Estimated by a model fitted to DFT

With ML-estimated HSE, we obtain for As replacing O complexed with Ba replacing Hf (AsO–BaHf) in HfO$_2$ (space group #29) (remark: shallow levels aren't counted) a trap level E$_t$ − E$_v$ (+/-) of 2.61 eV. With ML-predicted HSE, we obtain for interstitial Cu complexed with interstitial Fe (Cu$_{i}$–Fe$_{i}$) in GaN (remark: shallow levels aren't counted) a trap level E$_t$ − E$_v$ (3+/2+) of 0.46 eV. Calculations on interstitial N complexed with interstitial Na (N$_{i}$–Na$_{i}$) in 4H-SiC with estimated HSE (remark: shallow levels aren't counted) yield a trap level E$_t$ − E$_v$ (+/0) of 1.28 eV. Calculations on N replacing O complexed with interstitial N (N$_{O}$–N$_{i}$) in α-quartz SiO$_2$ with ML-HSE (remark: shallow levels aren't counted) yield a trap level E$_t$ − E$_v$ (+/0) of 2.74 eV. Calculations on substitutional Ag complexed with interstitial Mn (Ag$_{Si}$–Mn$_{i}$) in Si with estimated HSE (remark: shallow levels aren't counted) yield a trap level E$_t$ − E$_v$ (2+/+) of 0.09 eV. With ML-estimated HSE, we obtain for As replacing In complexed with C replacing O (AsIn–CO) in bixbyite In$_2$O$_3$ (remark: shallow levels aren't counted) a trap level E$_t$ − E$_v$ (8+/6+) of 0.35 eV. Calculations on Cl replacing O complexed with Si replacing O (ClO–SiO) in sapphire (Al$_2$O$_3$) with estimated HSE (remark: shallow levels aren't counted) yield a trap level E$_t$ − E$_v$ (5+/3+) of 1.98 eV.